Cu3 Pd2 Pt4 [#156] by ML-r²SCAN -> intensity reflection coefficient at 650 nm 72 %
Zn3Sn4Ge8Pd6 [P-42m] by ML-r²SCAN -> intensity reflection coefficient at 650 nm 65 %